Surrogate-model predictions

1. bixbyite In2O3 (Ia-3), N_O-Be_i pair: estimated HSE06 (remark: shallow levels aren't counted) E(+6/+5) − E_VBM 0.4 eV